| Crystal | Symmetry | System | Functional | ΔE_f [eV] |
|---|---|---|---|---|
| YRhPt | P-62m | neutral Pt vacancy, Pt-rich | ML-r2SCAN | 2.03 |
| Al1 In1 Np1 O8 Ta1 | P2/c, monoclinic | neutral O vacancy (V_O), O-rich limit | ML-r2SCAN | 3.98 |
| Ag2 S4 Sn1 Zn1 | I-4, tetragonal | neutral Sn vacancy (V_Sn), Sn-rich limit | ML-r2SCAN | 4.18 |
| Hf3 In2 Rh3 Sb1 | Imm2, orthorhombic | neutral In vacancy (V_In), In-rich limit | ML-r2SCAN | 2.96 |
| Ti6Ga2As | P-62m | neutral Ti vacancy, Ti-rich | ML-r2SCAN | 2.48 |
| C8 Er3 Nb6 Ta3 | C2/m, monoclinic | neutral Ta vacancy (V_Ta), Ta-rich limit | ML-r2SCAN | 5.17 |
| Ca6 Co3 Ni1 Sn9 Zn1 | P-3m1, trigonal | neutral Sn vacancy (V_Sn), Sn-rich limit | ML-r2SCAN | 1.55 |
| Ca1 Pd3 Sc2 | P6/mmm, hexagonal | neutral Ca vacancy (V_Ca), Ca-rich limit | ML-PBEsol | 2.31 |
| Sr5Ga3Sn5Pd2Au10 | P4/nmm | neutral Au vacancy, Au-rich | ML-r2SCAN | 0.59 |
| Ca1 Ge2 Pd3 | P6/mmm, hexagonal | neutral Pd vacancy (V_Pd), Pd-rich limit | ML-r2SCAN | 1.31 |
| SrHfS3 | C2/m | neutral S vacancy, S-rich | ML-r²SCAN+rVV10 | 3.97 |
| Ca1 Hf1 N2 | P4/nmm, tetragonal | neutral N vacancy (V_N), N-rich limit | ML-r2SCAN | 3.81 |